A fitted model's guesses for known or invented materials (not calculations):

cubic NdB6(111) with a hexagonal Nb5N6(10-10) overlayer was studied in ML-r2SCAN+rVV10, where its CPD equals -0.54 eV.

Within ML-r2SCAN+rVV10, Tl2Ag2NpS4 (No. 12) is found to have a max. phononic bandgap width of 26 1/cm.